# Approximate values from a learned model for real and hypothetical materials

trigonal Hg3GeSe2F6 (P-31m, trigonal)
functional: ML-DFT (r2SCAN)
predicted energy gap: 2.95 eV